Estimated by a model fitted to DFT

- diamond cubic Si [Fd-3m], nearest-neighbour pair of substitutional Mg on the Si site and one H atom in an interstitial position: ML-HSE06 binding energy with pair and constituents neutral 2.03 eV
- o-HfO2 [Pca21], Sc substituting for Hf with the Nb_Hf substitutional defect as its nearest neighbour: ML-HSE06 binding energy (positive if they attract) (Nb_Hf(-3) + Sc_Hf(-1) → Nb_Hf–Sc_Hf(-4)) -0.29 eV
- wurtzite GaN [P63mc], complex of a Ge atom occupying a Ga site and interstitial Cl: surrogate HSE06 binding energy for all-neutral constituents 1.22 eV
- HfZrO4 [Pc], nearest-neighbor pair of a vacant O site and substitutional Lu on the Hf sublattice, an ordered alloy: ML-estimated HSE06 energy lowering upon pairing, Lu_Hf(-1) + v_O(+2) → Lu_Hf–v_O(+1) 0.65 eV
- 3C-SiC, nearest-neighbor pair of Sc on the Si site and substitutional Mg on the C sublattice: surrogate HSE06 neutral complex dissociation energy 2.18 eV
- low quartz (SiO2), Ag on Si's site next to S on O's site: ML-predicted HSE06 fixed-charge binding energy (q = -1) 3.9 eV
- monoclinic ZrO2 [P21/c], Sn in place of one Zr atom paired with interstitial Ni: ML-predicted HSE06 stabilization energy of the pair in Sn_Zr(0) + Ni_i(0) → Sn_Zr–Ni_i(0) 0.41 eV
- rutile TiO2, one S atom in place of a host O atom and an interstitial H atom side by side: ML-estimated HSE06 fixed-charge binding energy (q = 0) -0.04 eV
- rutile GeO2, Cd_Ge-N_i complex: ML-predicted HSE06 binding energy with pair and constituents neutral 3.12 eV
- corundum (Al2O3), Cl-on-O substitution immediately neighbouring a single Fe interstitial: ML-estimated HSE06 binding energy in the neutral charge state 0.67 eV